Machine-learning estimates for known or invented materials (not first-principles results)

When the HfO₂–Bi₃Mg interface is calculated with ML-DFT (r2SCAN) (remark: a learned potential made the glass), the unrelaxed work of separation is 1.21 J/m². When Zr3Pt on amorphous HfSiO4 is calculated with ML-DFT (r2SCAN) (remark: a learned potential made the glass), the unrelaxed work of separation is 2.66 J/m². When the Al₂O₃–In₃Hf interface, interfacial oxygen 4.5 nm⁻² is calculated with ML-DFT (r2SCAN) (remark: a learned potential made the glass), the unrelaxed work of separation is 2.40 J/m². When the SiO₂–Mo₃Nb interface is calculated with ML-DFT (r2SCAN) (remark: a learned potential made the glass), the unrelaxed work of separation is 1.92 J/m². We ran ML-DFT (r2SCAN) on the Al₂O₃–V₃Ba interface (remark: a learned potential made the glass) and found that its unrelaxed work of separation is 2.00 J/m². When InTi on amorphous SiO2 is calculated with ML-DFT (r2SCAN) (remark: a learned potential made the glass), the unrelaxed work of separation is 0.37 J/m². We ran ML-DFT (r2SCAN) on the ZrO₂–WBa interface (remark: a learned potential made the glass) and found that its unrelaxed work of separation is 2.52 J/m². When the HfO₂–crystalline W₃MoC₄ interface is calculated with ML-DFT (r2SCAN) (remark: a learned potential made the glass), the unrelaxed work of separation is 1.62 J/m². When crystalline Nb3HfC4 on amorphous Al2O3 with 4.5 O/nm² between them is calculated with ML-DFT (r2SCAN) (remark: a learned potential made the glass), the unrelaxed work of separation is 2.49 J/m². We ran ML-DFT (r2SCAN) on LuTa on amorphous Al2O3 with 7 O/nm² between them (remark: a learned potential made the glass) and found that its unrelaxed work of separation is 2.96 J/m². We ran ML-DFT (r2SCAN) on crystalline TiYC2 on amorphous ZrO2 with 7 O/nm² between them (remark: a learned potential made the glass) and found that its unrelaxed work of separation is 3.41 J/m². We ran ML-DFT (r2SCAN) on the ZrO₂–AuMo interface, interfacial oxygen 2 nm⁻² (remark: a learned potential made the glass) and found that its unrelaxed work of separation is 2.18 J/m².